a-Si0.68N0.32 (ρ = 2.270 g/cm³) / ML-r2SCAN+rVV10 (remark: a learned potential made the glass) / formation energy -0.4 eV/atom
tetragonal Zn3YSc5 (I4/mmm) / ML-r2SCAN / formation energy -0.3 eV/atom
Ni3Sn4 on top of silicon(110) / ML-r2SCAN / interfacial energy σ 0.6 J/m²
interface of PbTi0.25Sn0.75O3 with SrTi0.75Zr0.25O3 grown on SrTiO3(001) / an ML model of a dielectric-dependent hybrid+SOC (remark: this method failed a lab check) / valence-band edge of PbSn0.75Ti0.25O3 above that of SrZr0.25Ti0.75O3 0.8 eV
triclinic C12A7 (P1) / ML-G0W0 with spin-orbit coupling / estimated energy band gap 5.5 eV
BaAu3Si2 (C2/m), neutral Si vacancy, Si-rich / ML-r2SCAN+rVV10 / ΔE_f 0.7 eV
monoclinic Pu2PaLi3S6 (C2/m) / ML-r2SCAN+rVV10 / shear modulus 32 GPa
monoclinic InCuSn4 (010) surface (C2/c) / ML-r2SCAN / surface energy γ 0.4 J/m²
triclinic ZnVMg2F9 (P-1) / ML-HSE06 / optical permittivity ε_opt 2.2
In3CrZr3S8 (R-3m), (10-14) surface / ML-r2SCAN+rVV10 / E_vac − E_F 4.2 eV
trigonal MoPd2Mg6 (P-3m1) / ML-r2SCAN / shear modulus 31 GPa
hexagonal rhenium(10-10) on an orthorhombic germanium monosulfide (100) substrate / ML-r2SCAN+rVV10 with HSE06 band edges (remark: this method failed a lab check) / electron injection barrier 0.7 eV
hexagonal strontium (P6/mmm), single potassium impurity atom / ML-r2SCAN / enthalpy of solution from the pure element 0.2 eV
film of thallium(0001) on Co-terminated cobalt monosilicide (111) / ML-r2SCAN+rVV10 (remark: this method failed a lab check) / interfacial cleavage energy 1.6 J/m²
a-Ta0.59Ti0.41O1.79N0.34 / ML-r2SCAN (remark: a learned potential made the glass) / dielectric constant κ (static) 25
BaMg2(PO4)2 (P-3) / ML-r2SCAN / electron effective mass m* 0.5 m_e
amorphous As55Ta45 oxide / ML-HSE06 (remark: a learned potential made the glass) / estimated gap with tail states 4.5 eV
monoclinic CoEr2Si2 (111) surface (C2/m) / ML-r2SCAN / E_vac − E_F 3.2 eV
a-Se61As32In7 / ML-r2SCAN+rVV10 (remark: a learned potential made the glass) / formation energy -0.1 eV/atom
cubic boron arsenide (110) with a rhombohedral germanium telluride (11-20) overlayer / ML-r2SCAN+rVV10 with HSE06 band edges / valence-band edge of GeTe above that of BAs 0.2 eV
CrB2 on GaN(0001) / ML-r2SCAN / interfacial energy σ 2.1 J/m²
LaCo9Ga2 (I41/amd), (210) surface / ML-r2SCAN / ΔE_O* (r2SCAN) -1.5 eV
monoclinic Hf7V7SiNiRu7 (C2) / ML-r2SCAN / bulk modulus 205 GPa
monoclinic Co3O2F4 (102) surface (P21) / ML-r2SCAN+U / E_vac − E_VBM 6.9 eV
tetragonal Ga2RuLa2Ge4 (103) surface (I4/mmm) / ML-RPBE / RPBE adsorption energy of CO -1.5 eV
triclinic In2ZnS3Se (P1) / ML-HSE06 / optical permittivity ε_opt 5.6
a-ZrO2-La2O3 (25.8 mol% La2O3, balance ZrO2) / ML-r2SCAN with HSE06's shift (remark: a learned potential made the glass; this method failed a lab check) / estimated Tauc gap 5.2 eV
orthorhombic Zn3CdTe4 (Pbcm), Zn vacancy hopping, ion charge: 2, path: the easiest / ML-r2SCAN on a learned potential's paths / activation energy for migration 1.2 eV
monoclinic SrS3O10 (P21/c) / ML-r2SCAN / shear modulus 16 GPa
hexagonal BaTe3Se4 (P63/mmc), Ba_{i} diffusion, path: the easiest / ML-r2SCAN+rVV10 on a learned potential's paths / activation energy for migration 0.7 eV
cubic RhVTa2 (Fm-3m), paired Rh-on-Ta and Ta-on-Rh antisites, charge: 0 / ML-r2SCAN / energy cost of swapping two nearby atoms 1.4 eV
Tc(HF2)F4 (P-1), (010) surface, from the bulk band edges / ML-r2SCAN / E_vac − E_VBM 8.5 eV